Q: What does ML-r²SCAN give for LiScSe2 in I41/amd?
A: The electronic permittivity is 7.53.

Task: estimate the ML-r²SCAN result for Ca3Y3Mg6Te3N7 in Pc.
Answer: electronic permittivity 6.43

Q: What does ML-r2SCAN+U and HSE06 give for Sr3VO5 in Cmmm?
A: The electronic permittivity is 3.97.

Q: What does ML-r²SCAN give for Fr3K6InBr11 in P-1?
A: The electronic permittivity by r2SCAN is 2.81.

Q: What does ML-r²SCAN give for Na2BaSnS4 in I-42m?
A: The electronic permittivity by r2SCAN is 4.35.

Task: estimate the ML-r²SCAN result for Zn15Hf16OsO48 in P1.
Answer: electronic permittivity by r2SCAN 4.68

Task: estimate the ML-HSE result for MnSn4Hg2Bi4Se13 in Imm2.
Answer: electronic permittivity 14.5

Task: estimate the ML-HSE result for RbInBr2 in P4/mmm.
Answer: electronic permittivity 4.05

Task: estimate the ML-HSE result for CaMnSn in P4/nmm.
Answer: electronic permittivity 15.1

Q: What does ML-r2SCAN+rVV10 and HSE06 give for Rb2FeSe2 in Ibam?
A: The electronic permittivity is 4.06.

Q: What does ML-HSE06, on the structure from r2SCAN+U give for Cr2UO6 in P42/mnm?
A: The electronic permittivity is 5.40.

Q: What does ML-HSE give for (O2)HfF5 in Cmmm?
A: The electronic permittivity is 3.50.

Task: estimate the ML-r2SCANh result for Rb4PbO3 in Pbca.
Answer: electronic permittivity 3.19

Task: estimate the ML-r2SCAN+U and HSE06 result for Ca2CrMnO6 in P21/c.
Answer: electronic permittivity 6.52

Task: estimate the ML-HSE result for Li2In2(Te4O10)(TeO3)2 in P-1.
Answer: electronic permittivity 3.88

Task: estimate the ML-r2SCAN and r2SCAN+rVV10 result for tungsten dinitride in R3m.
Answer: electronic permittivity 13.0

Task: estimate the ML-r²SCAN result for scheelite-type neodymium arsenate.
Answer: electronic permittivity 3.71

Task: estimate the ML-r²SCAN result for BaBe2N2 in P-3m1.
Answer: electronic permittivity 5.96

Q: What does ML-HSE give for Zn2Cd3Ge5O15 in P1?
A: The electronic permittivity is 3.34.

Q: What does ML-r2SCAN and r2SCAN+rVV10 give for HfGeBr3Cl3 in R3?
A: The electronic permittivity is 3.90.

Q: What does ML-r2SCAN+U and HSE06 give for NaMn2FeO4 in Pmn21?
A: The electronic permittivity is 3.73.

Q: What does ML-PBEsol, on the structure from r2SCAN give for TlSn22SbO48 in Cmm2?
A: The electronic permittivity is 4.70.

Q: What does ML-HSE give for BaHfGeO5 in C2/c?
A: The electronic permittivity is 3.45.

Q: What does ML-r2SCAN+U give for Ba2PO3N in Pnma?
A: The electronic permittivity is 3.60.

Task: estimate the ML-HSE result for Hf3Mg9P3N7 in Pnma.
Answer: electronic permittivity 7.08

Task: estimate the ML-HSE result for Ag3Li3Sm4O9 in P21/m.
Answer: electronic permittivity 4.06

Q: What does ML-HSE give for ScWN3 in P21/m?
A: The electronic permittivity is 6.75.

Task: estimate the ML-HSE result for K3BiAs6Se12 in P-3.
Answer: electronic permittivity 6.95

Task: estimate the ML-HSE result for NaSi6N4 in Cc.
Answer: electronic permittivity 6.24

Q: What does ML-HSE give for α-bismuth arsenate?
A: The electronic permittivity is 4.31.

Task: estimate the ML-r²SCAN result for ZnGe(PO4)2 in C2/m.
Answer: electronic permittivity by r2SCAN 3.04

Task: estimate the ML-r2SCAN+rVV10 and HSE06 result for C8H20F2CoO6 in P-1.
Answer: electronic permittivity 2.28